Estimates, from a fitted model

Columns: ML-estimated enthalpy of formation [eV/at.]; ML-estimated thermal conductivity [W/(m K)]; ML-estimated atomic volume [Å³]
NaPrCl<sub>4</sub> is -2.52 1.05 26.0
Sr<sub>3</sub>B<sub>3</sub>Sb<sub>5</sub> is -0.43 3.10 26.8
Zn2Te17Hg6Bi6 is -0.22 0.52 32.0
Ge(SbO<sub>3</sub>)<sub>2</sub> (P2<sub>1</sub>/c) is -1.65 5.8 12.58
Na<sub>2</sub>H<sub>2</sub>SeO<sub>5</sub> is -1.38 1.51 12.36
Ga<sub>0.77</sub>Al<sub>1.23</sub>O<sub>3</sub> is -3.02 9.8 9.18
NiGa2H8 is 0.04 3.72 10.97
Ce2CClO3 is -2.94 2.33 16.60
Pr<sub>10</sub>Sn<sub>17</sub> is -0.79 7.6 27.5
NaClO<sub>2</sub>F<sub>2</sub> is -1.02 1.11 14.66
Ti0.89Re0.11 is -0.10 10.7 16.96
PtO4 is -0.24 13.0 12.20
K<sub>2</sub>MgO<sub>2</sub> is -2.03 2.82 17.09
Y<sub>0.75</sub>Er<sub>0.25</sub>N<sub>0.56</sub> is -1.44 16.6 19.14
CsZnBr<sub>3</sub> is -1.60 0.445 34.7
Cs<sub>2</sub>ZnI<sub>4</sub> is -1.40 0.478 47.1
EuBiS3 is -1.27 1.11 24.4
Se<sub>2</sub>Bi is -0.26 1.05 27.4
Cu<sub>3</sub>O is -0.35 2.63 12.55
Rb<sub>2</sub>NaSmCl<sub>6</sub> is -2.43 0.83 30.7
Rh4S is -0.11 12.4 14.06
DyAsSe is -1.58 1.97 21.9
Mn<sub>3</sub>Al<sub>2</sub>CdO<sub>7</sub> is -2.49 3.72 11.55
BaNa<sub>2</sub>O<sub>2</sub> is -2.07 3.49 17.09
Cs<sub>6</sub>Ta<sub>4</sub>S<sub>25</sub> (C2/c) is -0.94 0.80 28.1
Ce<sub>2</sub>B<sub>5</sub> is -0.66 21.9 12.76
(SbH4)2IrI6 is -0.20 1.05 23.8
Sb<sub>3</sub>Pd is -0.28 12.1 24.7
BaIn<sub>2</sub> is -0.50 2.73 33.3
Y<sub>2</sub>As<sub>6</sub>S<sub>7</sub>O<sub>29</sub> is -1.69 1.98 14.44
Lu<sub>3</sub>Te<sub>5</sub> is -1.42 1.77 32.0
In<sub>2</sub>Al is 0.01 96 23.0